At the ML-r2SCAN+U level, ZnCdFe4P4O18 (space group P-1) shows a hole mass of 7.4 m_e. At the ML-r2SCAN+rVV10 level, C₁₅H₁₂F₂O₂ (space group P1̄) shows a hole mass of 10.1 m_e. According to ML-r2SCAN, LuNbO₃ (space group P1̄) has a hole mass of 1.40 m_e. According to ML-r2SCAN, AgTePO₆ (space group P3̄1c) has a hole mass of 1.89 m_e. At the ML-r2SCAN+U+rVV10 level, CsTlFe2At8 (space group P-3) shows a hole mass of 2.56 m_e. At the ML-r2SCAN+rVV10 level, BiAuSc₂O₆ (space group Imm2) shows a hole mass of 1.78 m_e. According to ML-r2SCAN+rVV10, CsIrH₂Cl₈ (space group C2/m) has a hole mass of 4.3 m_e. At the ML-r2SCAN level, Na₂NiGaF₇ (space group Imma) shows a hole mass of 4.7 m_e. At the ML-r2SCAN level, Bi₂H₁₂C₁₄O (space group P2₁2₁2₁) shows a hole mass of 2.85 m_e. According to ML-r2SCAN, TlAg₃Se₄S₁₂ (space group P1) has a hole mass of 1.73 m_e. According to ML-r2SCAN+U, Rb2MgZnF6 (space group Fm-3m) has a hole mass of 3.7 m_e. At the ML-r2SCAN level, W₄SeS₃Br₄ (space group P3̄1c) shows a hole mass of 3.3 m_e.